Rough figures, taken from calculations and perturbed at random.

The substitutional impurity energy in the second atomic plane of silicon, referenced to the principal interface site obtained with approximate r2SCAN for selenium substituted for germanium or silicon at the interface of Ge grown on Si(001) (1.69×10¹⁴ per cm²) is 0.09 eV.
In the approximate r2SCAN description of Sn substituting for Ge or Si at the Si0.5Ge0.5/Si(111) heterointerface (1.95×10¹⁴ per cm²) (remark: the alloy is an ordered stand-in), the energy for Ge-site substitution in the Si0.5Ge0.5 interior with respect to the main interfacial site is 0.1 eV.
For Be in place of Ge or Si at the interface of Ge on Si(111) (1.95×10¹⁴ per cm²), we find the approximate r2SCAN relative energy E_rel on an interior Ge lattice site (main interface site taken as zero) to be about -0.13 eV.
The approximate HSE06 data give the substitutional impurity energy on the germanium site in the second atomic plane of Si0.5Ge0.5, referenced to the principal interface site for Se substituting for Ge or Si at the Si0.5Ge0.5/Si(110) heterointerface (1.19×10¹⁴ per cm²) (remark: the alloy is an ordered stand-in) as 0.0 eV.
Here the energy to move the impurity from the main interface site to the Ga site in the fourth atomic layer of GaAs for Mg in place of Ga or In at the interface of In0.5Ga0.5P on GaAs(001) (1.56×10¹⁴ per cm²) is given by approximate r2SCAN as about 0.16 eV.
We consider B in place of Ge or Si at the interface of Si0.5Ge0.5 on Si(001) (1.69×10¹⁴ per cm²) (remark: the alloy is an ordered stand-in), for which the approximate r2SCAN substitutional impurity energy on the silicon site in the second atomic plane of Si0.5Ge0.5, referenced to the principal interface site is 0.0 eV.
When B substituting for Ge or Si at the Si0.75Ge0.25/Si(110) heterointerface (1.19×10¹⁴ per cm²) (remark: the alloy is an ordered stand-in) is treated with approximate r2SCAN, the energy of the substitutional solute in the first atomic layer on the Si side, relative to the primary interface site is 0.04 eV.
Approximate r2SCAN ΔE (interstitial in GaN interior minus main interface site) for interstitial H at the AlN/GaN(0001) interface (2.85×10¹⁴ per cm²): about 0.01 eV.
The entry for the In-on-Al or In-on-Ga substitutional defect at the interface of Al0.25Ga0.75As on (001) GaAs (1.56×10¹⁴ per cm²) records the approximate HSE06 energy for Ga-site substitution in the GaAs interior with respect to the main interfacial site as about 0.07 eV.
